Estimates for ideal, clean interfaces

CoO-terminated PtCoO<sub>2</sub>(01−11) covered by Ir(001)
functional: estimated r2SCAN+rVV10
remark: this method has passed no lab check, and failed one on pairs that react
interface separation energy: 3.07 J m⁻²

Pb(100) (Fm-3m)/BaS(100) (Fm-3m) junction
functional: estimated r2SCAN+rVV10
remark: this method failed a lab check: work of separation
work of separation per unit area: 0.44 J m⁻²

BaTiF<sub>6</sub>(11-20) (R-3m)/SrMg<sub>2</sub>N<sub>2</sub>(0001) (P-3m1) junction
functional: estimated r2SCAN+rVV10
work of separation per unit area: 0.68 J m⁻²

Os(10-10) (P6<sub>3</sub>/mmc)/TeO<sub>2</sub>(100) (P4<sub>1</sub>2<sub>1</sub>2) junction
functional: estimated r2SCAN+rVV10
remark: this method failed a lab check: work of separation
work of separation per unit area: 1.55 J m⁻²

BaO-terminated BaTiO<sub>3</sub>(001) covered by La(111)
functional: estimated r2SCAN+rVV10
remark: this method failed a lab check: a work of adhesion's change between two substrates
interface separation energy: 0.99 J m⁻²

PdSi(011) covered by CuPd(110)
functional: estimated r2SCAN+rVV10
remark: this method has passed no lab check, and failed one on pairs that react
interface separation energy: 3.19 J m⁻²

Pm-3m PdCu3(100) on I41md TaP(001)
functional: estimated r2SCAN+rVV10
work of separation per unit area: 4.34 J m⁻²

Zr<sub>2</sub>Si(211) (I4/mcm)/Zr<sub>3</sub>Te(110) (I-4) junction
functional: estimated r2SCAN+rVV10
work of separation per unit area: 3.53 J m⁻²